Estimated by a model fitted to DFT

| compound | functional | remark | work of separation [J/m²] |
|---|---|---|---|
| cubic PdAs2(111)/tetragonal LaOF(101) | estimated r2SCAN+rVV10 | this method failed a lab check: work of separation | 1.1 |
| Cmmm BiTi8O7(010) on Pnma NdBO3(100) | estimated r2SCAN+rVV10 | this method failed a lab check: work of separation | 1.5 |
| hexagonal LaGa2(10-12)/cubic Mo(100) | estimated r2SCAN+rVV10 | - | 3.8 |
| rhombohedral Ag3AsSe3(11-20)/orthorhombic Sr2PdO3(001) | estimated r2SCAN+rVV10 | - | 0.6 |
| cubic Pd(111)/tetragonal TiSb2(101) | estimated r2SCAN+rVV10 | - | 3.2 |
| cubic Mo(100)/monoclinic Sr2Ru3O10(10-1) | estimated r2SCAN+rVV10 | - | 4.7 |
| cubic SrTl(111)/cubic Ni(100) | estimated r2SCAN+rVV10 | - | 2.4 |
| tetragonal MgH2(110)/cubic SnF3(110) | estimated r2SCAN+rVV10 | - | 0.7 |
| hexagonal Y5Ge3(10-10)/hexagonal MoP(10-10) | estimated r2SCAN+rVV10 | - | 3.2 |
| cubic NiAl(111)/hexagonal Zn(0001) | estimated r2SCAN+rVV10 | - | 3 |
| cubic TiRu(111)/cubic Cu(100) | estimated r2SCAN+rVV10 | - | 3.6 |
| P63/mmc Dy(0001) on Pm-3n Nb3Ge(111) | estimated r2SCAN+rVV10 | - | 3.2 |
| Cmcm CsCuO(110) on R-3c CaCO3(10-11) | estimated r2SCAN+rVV10 | - | 0.7 |
| orthorhombic Sr2In2O5(100)/rhombohedral CuAlO2(01-12) | estimated r2SCAN+rVV10 | - | 1.6 |
| hexagonal Cr2AlC(0001)/cubic AuZn(111) | estimated r2SCAN+rVV10 | - | 3.5 |
| rhombohedral BiAlO3(11-20)/cubic CdSe(110) | estimated r2SCAN+rVV10 | - | 0.8 |